MgZrSnO4 (magnesium zirconium tin oxide) (P21/c, monoclinic), single Zr ↔ Mg site swap, charge: 0
functional: ML-DFT (r2SCAN)
energy to exchange two nearby atoms: 0.67 eV

IrSn2 on CdTe(001)
functional: ML-r²SCAN with HSE06 band edges
remark: this method failed a lab check
electron barrier: 0.41 eV

iron antimonate(100) (Cmmm, orthorhombic)
functional: ML-DFT (r2SCAN)
ionization potential: 7.31 eV

Gd5Sn3O (gadolinium tin oxide) (Pnnm, orthorhombic), neutral oxygen vacancy defect, O-rich growth conditions
functional: ML-DFT (r2SCAN)
formation energy: 6.19 eV